* Ba2CaGe2Zn2 (space group R-3m, no. 166): ML-r2SCAN+rVV10 imaginary part of the interband dielectric function at 0.5 eV 22.8